These calculated values have been blurred a little, so none is exact

Crystal, Space group, System, Method, Remark, Transition level above valence band (+2/+1) [eV]
HfZrO4, Pc, "substitutional Mg on the Hf site with Sc occupying one Hf site as its nearest neighbour, an ordered alloy", approximate HSE06, the host may rearrange around Mg_Hf–Sc_Hf(+2); the host may rearrange around Mg_Hf–Sc_Hf(+1), 0.63